Machine-learning estimates, not calculations

* P-4m2 InGaAs2(001) [zincblende (100)] on Fd-3m MgAl2O4(100): ML-estimated r2SCAN+rVV10 work of separation 1.32 J/m²
* AlTi₄N₃(0001) (P6₃/mmc)/V₃Ge(100) (Pm-3n) interface: ML-estimated r2SCAN+rVV10 work of separation 4.5 J/m²